Rough figures, taken from calculations and perturbed at random.

Approximate r2SCAN (VASP, relaxed) predicts the energy of segregation from the bulk for the tin dopant replacing silicon at site 1 of atomic plane 4 (coordinated by 4 Si) at the interface between silicon and amorphous Mo₀.₃₃Si₀.₆₇, sample 2 to be about -0.2 eV.
For Cd₂SeTe (110) with a V₃Si overlayer (remark: this method failed a lab check: a barrier's change between two contacts on one III–V crystal; this method failed a lab check: a barrier's change between two nitrides or other such compounds on Si or Ge), we find the approximate r2SCAN with HSE06 band edges n-type Schottky barrier to be -0.34 eV.
The approximate r2SCAN+rVV10 with HSE06 band edges result for the conduction band discontinuity ΔE_c (positive if higher in the top layer) of 1L-YOBr/1L-GaTe is about 1.14 eV.
For the lowest energy found at a separation of 3.55 Å relative to the nearest-neighbor pair (charge state 0) for F on O's site next to La on Hf's site in HfZrO4 (Pc, an ordered alloy), the approximate r2SCAN value is 0.23 eV.
Turning to diffusion of the F_N-V_N complex in titanium(III) nitride (Fm3̄m, rock-salt), the approximate r2SCAN highest solute-jump saddle-point energy E_sp amounts to about 2.33 eV.
[approximate PBE0] The ε(5+/3+) − E_v for the lithium–nitrogen complex (Li_Ga–N_O) in monoclinic gallium sesquioxide (remark: Li_Ga–N_O(+5) has rearranged away from the named sites; the host may rearrange around Li_Ga–N_O(+5); Li_Ga–N_O(+5) may not be converged) is about 1.27 eV.
System: substitutional S on Ge or Si sites at the Si₀.₅Ge₀.₅/Si(001) interface (0.84×10¹⁴ atoms/cm²) (remark: the alloy is an ordered stand-in); functional: approximate r2SCAN; E_seg (from bulk Si): -0.10 eV.
Applied to a vacancy of Ge next to interstitial H in α-quartz GeO2 (P3121) (remark: v_Ge–H_i can rearrange into a lower defect), approximate PBE0 gives the acceptor ionization energy (0/-) as 3.42 eV.
With the approximate HSE06 (VASP, unrelaxed) functional, the energy of segregation from the bulk for substitutional C on Ge site 5 of plane 2, with 3 Ge and 1 Si nearest neighbors, in wide sample 9 of an amorphous Ti₀.₅₀(Si,Ge)0.50 contact to Si₀.₅Ge₀.₅ works out to about 0.29 eV.
The short answer is that the approximate r2SCAN+rVV10 with HSE06 band edges valence band discontinuity ΔE_v (positive if higher in the bottom layer) for 1L-WS₂/1L-WSe₂ (remark: this method failed a lab check: barrier for holes) is 0.18 eV.
For a system consisting of BaSnO₃/SrHfO₃, strained to NdScO₃ (001), the approximate dielectric-dependent hybrid + SOC valence band discontinuity ΔE_v (positive if higher in the first layer) is -0.2 eV.
The value we adopt for the approximate r2SCAN+rVV10 interface separation energy of Au(001) on BaWO4(001) (scheelite structure) (remark: this method failed a lab check: a work of adhesion's change between two substrates) is 0.29 J/m².
